Estimated by a model fitted to DFT

{"formula": "tetragonal ZrO₂", "sg": "P4₂/nmc", "case": "Pt interstitial migration, charge state +1", "xc": "ML-r²SCAN", "migration barrier [eV]": 1.76}
{"formula": "rutile TiO₂", "sg": "P4₂/mnm", "case": "complex of Ag on the Ti site and Sn on the Ti site (Ag_Ti–Sn_Ti)", "xc": "ML-estimated HSE06", "remark": "shallow levels aren't counted", "charge-state transition level (3−/−) referenced to the VBM [eV]": 1.14}
{"formula": "wurtzite AlN", "sg": "P63mc", "case": "Br on N's site next to Ti on Al's site", "xc": "surrogate HSE06", "remark": "shallow levels aren't counted", "charge-state transition level (2+/3+) referenced to the VBM [eV]": 2}
{"formula": "hexagonal La₂O₃", "case": "complex of Nb on the La site and a Co interstitial defect (Nb_La–Coᵢ)", "xc": "ML-HSE06", "pair binding energy (Nb_La⁺ + Coᵢ⁺ ⇌ (Nb_La-Coᵢ)²⁺, isolated defects minus complex) [eV]": 0.47}
{"formula": "monoclinic HfO₂", "case": "complex of La on the Hf site and a Hf vacancy defect (La_Hf–Vac_Hf)", "xc": "surrogate HSE06", "remark": "shallow levels aren't counted", "charge-state transition level (−/0) referenced to the VBM [eV]": 1.12}
{"formula": "3C-SiC", "sg": "F-43m", "case": "Cl on C's site next to Ti on Si's site", "xc": "estimated HSE06", "pair binding energy (Cl_C²⁺ + Ti_Si⁰ ⇌ (Cl_C-Ti_Si)²⁺, isolated defects minus complex) [eV]": 0.85}
{"formula": "rutile GeO₂", "sg": "P4₂/mnm", "case": "complex of an O vacancy defect and a Cu interstitial defect (Vac_O–Cuᵢ)", "xc": "estimated HSE06", "remark": "shallow levels aren't counted", "charge-state transition level (3+/4+) referenced to the VBM [eV]": 0.79}
{"formula": "fluorite-type CaF₂", "sg": "Fm3̄m", "case": "Pt interstitial migration, charge state +2", "xc": "ML-estimated r²SCAN", "migration barrier [eV]": 2.09}